Approximate values from a learned model for real and hypothetical materials (not first-principles results).

Within ML-DFT-r2SCAN, a stack with a mixed oxide of scandium (75%) and yttrium (25%) between amorphous SiO2 and amorphous HfO2 (remark: a learned potential made the glass; this method failed a lab check; the HfO2 is largely crystalline) is found to have a threshold voltage shift ΔV_th of -0.188 V. Within ML-DFT-r2SCAN, the (11-20) surface plane of rhombohedral Ba7Zr(BO3)6 (space group #148) (from the bulk band edges) is found to have a VBM depth below vacuum of 3.91 eV. Within ML-r2SCAN with HSE06 band edges, interstitial H in CaSO4 (space group Cmcm) (in the growth that favours it most) (remark: further charges may be stable) is found to have a formation energy (E_F = E_g/2) of 2.15 eV. Within ML-r2SCAN+rVV10 with HSE06 band edges, a H_{i} center in orthorhombic CsErCdTe3 (space group #63) (under the most favorable growth conditions for the defect) (remark: further charges may be stable) is found to have a formation energy (E_F = E_g/2) of 1.90 eV. tetragonal In2W2O5 (space group #137) was studied in ML-DFT-r2SCAN, where its ΔE_f equals -1.64 eV atom⁻¹. A Cr_{Zn} center in hexagonal Zn2FeScO5 (space group #194) was studied in ML-r2SCAN with HSE06 band edges (remark: further charges may be stable), where its (0/+) level relative to the valence band maximum equals 2.64 eV. The (001) surface plane of tetragonal SrPt3Ga4 (space group #123) was studied in ML-DFT-r2SCAN, where its work function Φ equals 2.36 eV. Within ML-HSE06 with spin–orbit coupling, the InP/In0.375Ga0.625P0.375Sb0.625 heterojunction on a (110) InP substrate (remark: this method failed a lab check) is found to have an E_c(In0.375Ga0.625P0.375Sb0.625) - E_c(InP) of 0.27 eV. monoclinic MgCaPdO3 (space group #12) was studied in ML-DFT-r2SCAN (remark: without LO-TO splitting), where its highest-frequency Γ mode without LO–TO splitting equals 662 cm-1. Within ML-DFT-HSE06, a-La0.47Si0.42Y0.11OxNy (N/(N+O) = 0.07) (remark: a learned potential made the glass) is found to have a predicted E_g including tail states of 4.94 eV. Within ML-DFT-r2SCAN, the (100) surface of Ta3SnN (space group Pm) is found to have a work function Φ of 4.21 eV. Within ML-r2SCAN+rVV10, paired Sb-on-Ge and Ge-on-Sb antisites in tetragonal Sc4Ge2Sb (space group #122) (charge: 0) is found to have an energy cost of swapping two nearby atoms of 0.46 eV. orthorhombic K3Cu2Cl6 (space group #71) was studied in ML-r2SCAN+U+rVV10, where its ΔE_f equals -1.53 eV atom⁻¹. Within ML-r2SCAN with hybrid band edges, a-Zn0.9Zr0.1O1.1 on a GaP substrate (remark: a learned potential made the glass; this method failed a lab check) is found to have a conduction band offset (Zn0.9Zr0.1O1.1 minus GaP) of -0.74 eV. The (120) surface plane of orthorhombic Fr2Be3S4 (space group #72) was studied in ML-DFT-r2SCAN, where its VBM depth below vacuum equals 4.53 eV. ZrNi3Ge2 (space group C2/m) was studied in ML-DFT-r2SCAN, where its plasma frequency equals 2.59 eV. Within ML-r2SCAN+rVV10, triclinic PbHg30Be8MoSe40 (space group #1) is found to have a ΔE_f of -0.32 eV atom⁻¹. a film of Fm-3m HfN(100) on Fm-3m CaS(100), fit 2 was studied in ML-r2SCAN+rVV10 with HSE06 band edges (remark: this method failed a lab check), where its electron injection barrier equals 0.14 eV. Within ML-DFT-r2SCAN, hexagonal Al5P3Te3 (space group #173) is found to have a predicted E_gap of 1.27 eV. monolayer MoS2 on Mo(100) was studied in ML-r2SCAN+rVV10, where its energy per unit area to separate the interface into unrelaxed slabs equals 2.69 J/m2. Within ML-DFT-r2SCAN, trigonal DyZn2Sn14 (space group #147) is found to have a bulk resistivity at room temperature of 60 μΩ-cm. Within ML-DFT-r2SCAN, triclinic VTe4O12 (space group #1) is found to have a hole mass of 9.4 m_e. Within ML-DFT-r2SCAN, monoclinic MgHfTeO6 (space group #3) is found to have a hole mass of 5.4 m_e. orthorhombic Ti3Co3Al (space group #63) was studied in ML-DFT-r2SCAN, where its bulk modulus B_0 equals 157 GPa.